Output of a DFT surrogate for real and hypothetical materials.

junction between Al0.125Ga0.875As and Si0.28125Zn0.59375Sn0.125 on a (001) Si0.75Ge0.25 substrate
functional: ML-HSE06 with spin–orbit coupling
remark: this method failed a lab check
ΔE_v (Al0.125Ga0.875As relative to Si0.28125Zn0.59375Sn0.125): -0.36 eV

InAg6Ca5 (Immm)
functional: ML-r2SCAN
estimated band gap: 0.00 eV

La8LuSc5Al2O24 (P-1), Zr on Lu's site
functional: ML-DD-RSH-CAM
remark: further charges may be stable
(+/0) donor level above the valence band: 5.95 eV

Pd2AgSn (F-43m)
functional: ML-r2SCAN
bulk resistivity at room temperature: 8.3 micro-ohm cm

P6/mmm TaB2(0001) on C2/m As2Te3(001)
functional: ML-r2SCAN+rVV10 with HSE06 band edges
remark: this method failed a lab check
n-SBH: 0.08 eV

Co15Mg16AgO48 (P1)
functional: ML-r2SCAN
estimated band gap: 0.31 eV

Nb2O5 (C2/c), interstitial H
functional: an ML model of the study of a defect (r2SCAN, against HSE06's band edges)
remark: further charges may be stable
ΔH_f of the defect at E_F = E_VBM + E_g/2 in its most favorable growth limit: -0.61 eV

BiRu2Sc (Fm-3m)
functional: ML-r2SCAN
formation enthalpy: -0.30 eV/atom